Predictions of a model fitted to DFT for possibly hypothetical materials (not calculations):

When a single Sc ↔ V site swap in O8 Sc1 Te2 V1 (P2₁/c, No. 14) (charge: 0) is calculated with ML-r2SCAN, the energy cost of swapping two nearby atoms is 2.0 eV.